Neither calculated nor measured, every value below is a machine-learned model's estimate of what the named method would find. Some random noise has been added.

Question: For a single vanadium interstitial at the boundary between Ge(110) and a film of VSi2 (remark: an idealized interface), what is the interface segregation energy in ML-estimated r2SCAN? Answer: -3.1 eV.
For the interfacial segregation energy for substitutional S on the Ge site at the Ge(111) face beneath a layer of C49-TiSi2 (C49) (remark: an idealized interface), the ML-estimated r2SCAN value is -3.78 eV.
The segregation energy (best interface site versus semiconductor bulk, negative values favour pile-up) for substitutional C on the Si site at the plane of contact between VSi2 and Si(110) (remark: an idealized interface), according to ML-estimated r2SCAN, is -1.17 eV.
Turning to the Li interstitial at the Ti5Ge3/Ge(001) interface (remark: an idealized interface), the ML-estimated r2SCAN segregation energy (final minus initial energy as the dopant leaves the semiconductor interior for the best interface site) amounts to -0.5 eV.
Applied to an extra Au atom between lattice sites at the NbS/Si(001) interface (remark: an idealized interface), ML-estimated r2SCAN gives the segregation energy (best interface site versus semiconductor bulk, negative values favour pile-up) as -2.1 eV.
In the ML-estimated r2SCAN description of interstitial Fe at the plane of contact between Ti2AlN and Si(001) (remark: an idealized interface), the solute segregation energy (energy with the dopant at its preferred interface site less that with it in the semiconductor) is about -3.2 eV.
For a system consisting of the S interstitial at the boundary between Si(001) and a film of Cu (fcc) (remark: an idealized interface), the ML-estimated r2SCAN segregation energy per atom (most stable interface position minus a position inside the semiconductor) is -1.9 eV.
For reference, the ML-estimated r2SCAN interfacial segregation energy for Se occupying one Ge site where LaGe (relaxed from COD 7222537) meets Ge(110) (remark: an idealized interface) is -3.63 eV.
Result for interstitial Cl at the junction of Ti and Si(110) (remark: an idealized interface), ML-estimated r2SCAN level, energy of segregation (dopant at the optimal interface site minus dopant in the semiconductor): -4.5 eV.
System: the Ti_i defect at the ZrC/Si(110) interface (remark: an idealized interface); functional: ML-estimated r2SCAN; bulk-to-interface transfer energy (dopant energy at the best interface site minus that in the semiconductor): -1.9 eV.
Modelling the S interstitial at the plane of contact between TiAl (L10) and Ge(111) (remark: an idealized interface) with ML-estimated r2SCAN, one finds that the dopant segregation energy (positive if the dopant prefers the semiconductor interior to every interface site) is -1.49 eV.
System: interstitial Ru at the junction of Sr and Si(110) (remark: an idealized interface); functional: ML-estimated r2SCAN; segregation energy (negative when the best interface site is more stable than a site inside the semiconductor): -1.64 eV.
Within the ML-estimated r2SCAN approximation, the best-site segregation energy (interface minus semiconductor interior) for interstitial Cl at the boundary between Si(111) and a film of Cr (remark: an idealized interface) takes the value about -3.1 eV.
Estimated minimum segregation energy (interface minus semiconductor interior, at the most favourable site) for the In-on-Ge substitution at the interface between NbO and Ge(111) (remark: an idealized interface) (ML-estimated r2SCAN): -2.47 eV.
The ML-estimated r2SCAN prediction for the energy of segregation (dopant at the optimal interface site minus dopant in the semiconductor) of Mo3Ge on Si(111) with an extra Ta atom between lattice sites at the interface (remark: an idealized interface) is -2.4 eV.
